Values estimated by a neural network for materials that may not exist

[ML-r2SCAN+rVV10] C₁₀H₁₃N₅O₄ in P2₁, #4: hole mass = 10 m_e
[ML-DFT-r2SCAN] Be₂SiO₄ in Pnma, #62: mean lattice thermal conductivity with one isotope of each element at 300 K by the Boltzmann equation in r2SCAN = 65 W/(m K)
[ML-r2SCAN+D3] amorphous gallium-silicon-arsenic (77 at.% Ga, 6 at.% Si and 17 at.% As) (remark: a learned potential made the glass): formation energy = -0.5 eV/atom
[ML-DFT-r2SCAN] BaNi₃GaSi in Cmcm, #63: plasma frequency = 3.4 eV
[ML-DFT-r2SCAN] BaInI₂F in P4/nmm, #129: hole mass = 1.1 m_e
[ML-DFT-r2SCAN] Au3Mg2Pd2 in C2/m: energy of formation = -0.5 eV per atom
[ML-r2SCAN with HSE06 band edges] WIr₃ deposited on InGaAs₂ (110) (remark: this method failed a lab check): electron barrier = -0.2 eV
[ML-DFT-r2SCAN] Na4SrTe3F12 in Im-3: mean electron mass = 4 electron masses
[ML-DFT-r2SCAN] ZrC on N-terminated diamond(001): interface energy = 3.0 J/m²
[ML-DFT-r2SCAN] LaYNb₂O₈ in I4̄m2, #119 (remark: without LO-TO splitting): top optical phonon = 872 cm⁻¹
[ML-r2SCAN+rVV10 with HSE06 band edges] P-1 HfZrO4(110) [baddeleyite (110)] on Pnnm RuAs2(010): valence offset (film less substrate) = -2.5 eV
[ML-r2SCAN+rVV10] amorphous Hf61W25Al14 oxide (remark: a learned potential made the glass): Young's modulus = 100 GPa
[ML-DFT-HSE06] melt-quenched amorphous Si₂₁.₈Al₁₀.₄Y₄.₈O₅₆.₁N₆.₉ (remark: a learned potential made the glass): predicted gap with tail states = 5.0 eV
[ML-DFT-r2SCAN] Y₄La₄IrCr₃₁Al₈ in Pmmm, #47, (001) face: surface energy = 1.3 J/m²
[ML-r2SCAN+rVV10] LiTlSnS₂ in C2/m, #12: hole mass = 0.5 m_e
[ML-r2SCAN+rVV10] CsRhAs2Se7 in P-1: mean electron mass = 0.9 electron masses